Approximate values from a learned model for real and hypothetical materials (not simulated directly):

ML-r2SCAN shifted to the HSE06 gap run on triclinic Bi2 Cu1 Gd4 Ge2 O13 in P-1 finished: zero-frequency electronic refractive index = 2.13